Machine-learning estimates, not calculations

a tetragonal Ni₂B(110)/orthorhombic CaAg(010) junction was studied in ML-estimated r2SCAN+rVV10, where its interfacial work of separation equals 2.56 J/m2.
P63mc CdSe(0001)B on F-43m CdS(111)A was studied in ML-estimated r2SCAN+rVV10, where its interfacial work of separation equals 1.43 J/m2.
Within ML-estimated r2SCAN+rVV10, I41/amd BaCu2O2(001) on Fm-3m CeO2(110) is found to have an interfacial work of separation of 1.35 J/m2.
Within ML-estimated r2SCAN+rVV10, a cubic TaC(100)/cubic TiC(100) junction is found to have an interfacial work of separation of 4.31 J/m2.
Within ML-estimated r2SCAN+rVV10, a tetragonal TiAl₃(001)/B20 PdGa(100) junction is found to have an interfacial work of separation of 2.85 J/m2.
the Os(0001)/CuAl2-type Ta₂Si(112) interface was studied in ML-estimated r2SCAN+rVV10 (remark: this method has passed no lab check, and failed one on pairs that react), where its interfacial work of separation equals 5.13 J/m2.
Pm-3m YbIn(110) on C2/c Ta6S(10-1) was studied in ML-estimated r2SCAN+rVV10, where its interfacial work of separation equals 2.48 J/m2.
a bcc Nb(110)/SnSe(010) [Cmcm] junction was studied in ML-estimated r2SCAN+rVV10 (remark: this method failed a lab check: work of separation), where its interfacial work of separation equals 2.5 J/m2.
Within ML-estimated r2SCAN+rVV10, a hexagonal YB₂(101̄1)/tetragonal AgYTe₂(001) junction (remark: this method failed a lab check: work of separation) is found to have an interfacial work of separation of 1.44 J/m2.
Within ML-estimated r2SCAN+rVV10, Fddd TiGe2(010) on P-3m1 PtSe2(0001) is found to have an interfacial work of separation of 0.6 J/m2.
Within ML-estimated r2SCAN+rVV10, a tetragonal NbPd₃(112)/rhombohedral KLaTe₂(101̄1) junction (remark: this method failed a lab check: work of separation) is found to have an interfacial work of separation of 1.23 J/m2.
Within ML-estimated r2SCAN+rVV10, a trigonal Ac₂O₃(0001)/orthorhombic BaGeO₃(001) junction is found to have an interfacial work of separation of 0.91 J/m2.
an orthorhombic TiSi(001)/trigonal SrMg₂Bi₂(0001) junction was studied in ML-estimated r2SCAN+rVV10 (remark: this method failed a lab check: work of separation), where its interfacial work of separation equals 1.2 J/m2.
a cubic LaNi₂(111)/rhombohedral Ga₂O₃(0001) junction was studied in ML-estimated r2SCAN+rVV10 (remark: this method failed a lab check: work of separation), where its interfacial work of separation equals 3.21 J/m2.
Within ML-estimated r2SCAN+rVV10, a L21 Co₂FeAl(100)/tetragonal Ca₄As₂O(001) junction (remark: this method failed a lab check: work of separation) is found to have an interfacial work of separation of 1.57 J/m2.
the Pt(001)/niobium monoxide-type NbO(110) interface was studied in ML-estimated r2SCAN+rVV10 (remark: this method has passed no lab check, and failed one on pairs that react), where its interfacial work of separation equals 3.91 J/m2.